Note: every value here is a machine-learned estimate of the named method's result; none was calculated or measured. Some random noise has been added.

Within the estimated HSE06 approximation, the binding energy for an adsorbed Ag atom immediately neighbouring an extra Ta atom on the monolayer in monolayer MoTe2 (remark: all defects neutral) takes the value -0.1 eV.
Entry for the nearest-neighbour pair of Ta on the Ga sublattice and an empty Ga lattice site in zinc-blende GaAs: estimated HSE06 neutral-state binding energy = 2.1 eV.
The neutral binding energy (referenced to the two isolated neutral defects, positive if pairing is favoured) obtained with estimated HSE06 for the Mg_Ge substitutional defect paired with one Mn atom in an interstitial position at nearest-neighbour distance in rutile GeO2 is about 5.27 eV.
Applied to the nearest-neighbour configuration of a single Co atom replacing Zn and one B atom in an interstitial position in ZnO, estimated HSE06 gives the neutral-pair binding energy as 2.57 eV.
For zinc-blende CdTe containing Cl occupying one Te site and one Be atom in place of a host Cd atom as nearest neighbours, the pair binding strength (energy by which the neutral pair lies below its separate neutral constituents) expected from estimated HSE06 is 0.48 eV.
Result for the nearest-neighbour pair of the Ni_i defect and the Ni_i defect in ZrO2 (P21/c), estimated HSE06 level, pair binding energy (neutral charge states, negative if unbound): 0.14 eV.
Going by estimated HSE06, the neutral binding energy (referenced to the two isolated neutral defects, positive if pairing is favoured) for Li occupying one Ga site and one P atom in place of a host Ga atom on neighbouring sites in wurtzite GaN should be about 4.66 eV.
For reference, the estimated HSE06 binding energy (drop in energy from two distant neutral defects to one neutral pair) for the 1NN complex of a single Hf atom replacing Si with a vacant C site in SiC (F-43m) is about 2.1 eV.
With estimated HSE06, the defect binding energy (pair and separate parts all uncharged, positive means bound) for the Bi-on-Ce substitution immediately neighbouring the P_Ce substitutional defect in CeO2 (Fm-3m) is about 2.82 eV.
Property: defect-defect binding energy; system: a pair of adjacent defects in fluorite CeO2 comprising an interstitial Zr atom and W on the Ce sublattice (remark: all defects neutral); estimated HSE06 value: about 1.57 eV.
